formula; space group; functional; result
Ta2Pd9Y; No. 123; ML-DFT-r2SCAN; plasma energy 2.6 eV
rhombohedral CdCl2(0001) covered by cubic Mg2Si(111); -; ML-r²SCAN+rVV10 with HSE06 band edges; valence band discontinuity ΔE_v (positive if higher in Mg2Si) 4.8 eV